{"formula": "Y₃Mg₃CuAg₂", "sg": "P6̄2m", "xc": "ML-DFT-r2SCAN", "remark": "probably metallic, and in good metals electrons carry most of the heat", "minimal lattice thermal conductivity (k_min) [W m-1 K-1]": 0.580}
{"formula": "Hf₂ZrTiCrPt", "sg": "Pm", "xc": "ML-DFT-r2SCAN", "remark": "probably metallic, and in good metals electrons carry most of the heat", "minimal lattice thermal conductivity (k_min) [W m-1 K-1]": 0.681}
{"formula": "Hf7N8", "sg": "P-1", "xc": "ML-DFT-r2SCAN", "remark": "probably metallic, and in good metals electrons carry most of the heat", "minimal lattice thermal conductivity (k_min) [W m-1 K-1]": 1.44}
{"formula": "Sc₈RhGa₂", "sg": "C2/m", "xc": "ML-DFT-r2SCAN", "remark": "probably metallic, and in good metals electrons carry most of the heat", "minimal lattice thermal conductivity (k_min) [W m-1 K-1]": 0.787}